{"compound": "intermetallic Ca₂AuZn₅", "space_group": "Cmcm", "method": "ML-DFT-r2SCAN", "luminous transmittance T_lum for a 10 nm thin film [%]": 28.9}
{"compound": "Ti(NO₄)F", "space_group": "P6̄m2", "system": "300 K", "method": "ML-DFT-r2SCAN", "median relaxation time of heat-carrying phonons [ps]": 1.25}
{"compound": "intermetallic U₂Co₂₁Al₆", "space_group": "Fm3̄m", "method": "ML-DFT-r2SCAN", "solar absorptance of an opaque sample [%]": 38.0}
{"compound": "AgMgAlF6", "space_group": "P-31c", "system": "at 300 K", "method": "ML-DFT-r2SCAN", "volumetric heat capacity at constant volume [MJ/(m³ K)]": 2.60}
{"compound": "GaSbF₆", "space_group": "C2/m", "method": "ML-r2SCAN shifted to the HSE06 gap", "index of refraction for c-polarized light (589 nm)": 1.63}
{"compound": "copper indium sulfide CuIn₂S₄", "space_group": "P4̄2m", "method": "ML-DFT-r2SCAN", "largest gap in the vibrational density of states (VDOS) [cm^-1]": 47}
{"compound": "Ho5Bi3", "space_group": "Pnma", "method": "ML-r2SCAN+rVV10", "remark": "4f levels left out", "predicted SOC-corrected band gap [eV]": 0.00}
{"compound": "Ca₂AlTiSi₂O₉F", "space_group": "P1̄", "method": "ML-DFT-r2SCAN", "refractive index": 1.82}
{"compound": "Ti4Nb3B9Mo4", "space_group": "P-4", "method": "ML-DFT-r2SCAN", "cohesive energy including spin-orbit coupling [eV/atom]": 6.63}
{"compound": "silver yttrium palladium oxide AgY₂PdO₆", "space_group": "R3", "method": "ML-DFT-r2SCAN", "ε″ (interband, 1 eV)": 3.60}
{"compound": "lithium cerium barium fluoride Li₂CeBaF₈", "space_group": "P2", "method": "ML-r2SCAN+U", "ΔE to next VB (same spin) [eV]": 0.020}
{"compound": "intermetallic Y₂Ag₃CuAl₄", "space_group": "P4̄m2", "method": "ML-DFT-r2SCAN", "optical reflectivity R at 633 nm [%]": 60.9}
{"compound": "C₂H₇BrN₄S", "space_group": "P2₁/c", "method": "ML-r2SCAN+rVV10", "VB1–VB2 splitting [eV]": 0.001}
{"compound": "CaSm₂Bi₂S₃O₁₅", "space_group": "Pmn2₁", "method": "ML-r2SCAN shifted to the HSE06 gap", "optical absorption edge at 10 μm⁻¹ (direct transitions only) [eV]": 5.24}
{"compound": "Bi2TeSI2", "space_group": "P3m1", "method": "ML-r2SCAN+rVV10 shifted to the HSE06 gap", "theoretical maximum power conversion efficiency of a 0.5 μm thick solar cell from direct absorption [%]": 22.8}
{"compound": "Ba₂AgTaNb₂O₁₀", "space_group": "P4/mmm", "method": "ML-DFT-r2SCAN", "elastic modulus (E) [GPa]": 161}